Estimated by a model fitted to DFT

4H-silicon carbide (#186), Be-on-Si substitution paired with an I-on-Si substitution | ML-HSE06 | pair binding energy (Fermi level at the valence band maximum, positive = bound) 1.28 eV